Surrogate-model predictions

## SiO2, interstitial F atoms with charge +1, α-quartz
ML-estimated r2SCAN results
migration barrier: 1.18 eV

## 4H-SiC, Ag on the C sublattice with the Ti_Si substitutional defect as its nearest neighbour
ML-HSE06 results
stabilization energy of the pair in Ag_C(-3) + Ti_Si(0) → Ag_C–Ti_Si(-3): 0.83 eV

## monoclinic ZrO2, nearest-neighbour configuration of substitutional In on the Zr site and N occupying one O site
surrogate HSE06 results
remark: shallow levels aren't counted
+4/+3 level relative to the VBM: 1.01 eV

## zinc-blende GaAs (F-43m), Re_Ga-S_As pair
ML-HSE06 results
remark: shallow levels aren't counted
transition level below conduction band (+1/0): 0.47 eV

## bixbyite In2O3, Cu_In-V_O complex
ML-estimated HSE06 results
reaction energy gain for Cu_In(-2) + v_O(+2) → Cu_In–v_O(0): 2.43 eV

## HfZrO4 (Pc), complex of La substituting for Hf and P substituting for Zr, an ordered alloy
surrogate HSE06 results
remark: shallow levels aren't counted
thermodynamic charge transition level (+2/+1) from the valence band: 0.61 eV

## m-HfO2, Cd on Hf's site next to In on Hf's site
ML-estimated HSE06 results
remark: shallow levels aren't counted
ε(0/-1) above the valence band maximum: 0.81 eV

## BN (F-43m), Li_B–V_B complex [-5], zinc-blende
estimated r2SCAN results
migration barrier: 3.08 eV

## 2H-MoS2 (P63/mmc), Li at an interstitial site and F at a site normally held by S side by side
ML-HSE06 results
binding energy (positive if they attract) (between neutral defects): 0.79 eV

## α-Al2O3, complex of C substituting for O and interstitial N
ML-predicted HSE06 results
binding energy (positive if they attract) (C_O(-2) + N_i(-1) → C_O–N_i(-3)): -0.17 eV

## crystalline InGaZnO4, with Ga and Zn ordered in rows, complex of S on the O sublattice and F on the O sublattice at nearest-neighbour separation
ML-predicted HSE06 results
binding energy of the pair in charge state +1: 0.17 eV

## zinc-blende SiGe, Ag_Si substitution paired with a V_Si vacancy, an ordered alloy
ML-HSE06 results
binding energy for Ag_Si(0) + v_Si(0) → Ag_Si–v_Si(0): 1.05 eV

## wurtzite ZnO, Ba_Zn-Mn_i pair
estimated HSE06 results
reaction energy gain for Ba_Zn(0) + Mn_i(0) → Ba_Zn–Mn_i(0): 0.04 eV

## β-Ga2O3, interstitial Li directly beside Se substituting for O
estimated HSE06 results
fixed-charge binding energy for Se_O(+4) + Li_i(+1) → Se_O–Li_i(+5): -0.93 eV

## bixbyite Y2O3, N at a site normally held by O in the first coordination shell of the Cu interstitial
ML-predicted HSE06 results
binding energy for N_O(-1) + Cu_i(-1) → N_O–Cu_i(-2): 0.19 eV

## beta-Si3N4, complex of an interstitial C atom and substitutional Ba on the Si site at nearest-neighbour separation
ML-estimated HSE06 results
remark: shallow levels aren't counted
-2/-4 level below the conduction band minimum: 0.82 eV